a-GeSbS (atomic ratio Ge:Sb:S = 12:12:76) by an ML model of a learned potential => mass per unit volume 2.80 g/cc
a-AlTeSeS (atomic ratio Al:Te:Se:S = 21:6:31:42) by an ML model of a learned potential => mass per unit volume 3.23 g/cc
amorphous Si47Y40La13 oxide by an ML model of a learned potential => mass per unit volume 4.14 g/cc
a-La$_{21.2}$Si$_{14.5}$Y$_{1.5}$O$_{62.9}$ by an ML model of a learned potential => mass per unit volume 4.98 g/cc
a-GeSiSe (atomic ratio Ge:Si:Se = 14:8:78) by an ML model of a learned potential => mass per unit volume 3.73 g/cc
amorphous Sb24Si11Ga8Se57 by an ML model of a learned potential => mass per unit volume 4.55 g/cc
amorphous As87Y13 oxide by an ML model of a learned potential => mass per unit volume 3.73 g/cc
amorphous La42Mg34S24 oxide by an ML model of a learned potential => mass per unit volume 4.77 g/cc